| compound | symmetry | case | theory | remark | result |
|---|---|---|---|---|---|
| cubic CdS | F-43m, no. 216 | S on the Cd site (S(Cd)) | ML-DD-RSH-CAM | further charges may be stable | acceptor ionization energy (0/−) 2.19 eV |
| PdSn on Si(111) | - | - | ML-DFT-r2SCAN | - | areal energy density of the interface 0.55 J m⁻² |
| tetragonal Sc4FeSi3 | I4/mcm, no. 140 | - | ML-DFT-r2SCAN | - | ω_p 1.57 eV |
| single-layer PtTe2/Cd(10-10) | - | - | ML-r2SCAN+rVV10 with HSE06 band edges | this method failed a lab check | Φ_Bn 0.66 eV |
| Rh(111) bonded to Al2O3(11−20) (corundum type) | - | - | ML-r2SCAN+rVV10 with HSE06 band edges | - | Φ_Bn 3.72 eV |
| trigonal Ho3Mn2Co (01-14) | P-3m1, no. 164 | - | ML-DFT-r2SCAN | - | work function φ 3.21 eV |
| rhombohedral CsNdMg7Be14Te23 | R-3, no. 148 | - | ML-DFT-r2SCAN | - | optical dielectric constant 6.17 |
| monoclinic NaBa2B17C | P2_1, no. 4 | - | ML-DFT-r2SCAN | - | bulk modulus B 151 GPa |
| triclinic NbSe2IF | P-1, no. 2 | - | ML-r2SCAN+rVV10 | - | effective mass of electrons 1.25 m0 |
| CaRh2Si2 | I4/mmm | neutral Ca vacancy, Ca-rich | ML-DFT-r2SCAN | - | energy of formation 3.59 eV |
| trigonal Au6In2Ga | P-3m1, no. 164 | - | ML-DFT-PBEsol | - | intrinsic resistivity at 300 K 14.0 μΩ-cm |
| monoclinic CsGeTe2 | P2_1/c, no. 14 | B dopant on a Ge site (B(Ge)) | ML-r2SCAN+rVV10 with HSE06 band edges | further charges may be stable | acceptor ionization energy (0/−) 0.55 eV |
| RhSb on InGaP2(001) | - | - | ML-DFT-r2SCAN | - | areal energy density of the interface 0.73 J m⁻² |
| monoclinic SrZr3Cu (001) | P2_1/m, no. 11 | - | ML-DFT-r2SCAN | - | E_surf 0.54 J m⁻² |
| Nb0.53Si0.27Mg0.2O2.065 glass | - | - | ML-r2SCAN with HSE06's shift | a learned potential made the glass; this method failed a lab check | predicted optical band gap (Tauc) 4.43 eV |
| hexagonal La4Sb4PdPt | P6_3mc, no. 186 | - | ML-r2SCAN+rVV10 | - | bulk modulus B 75 GPa |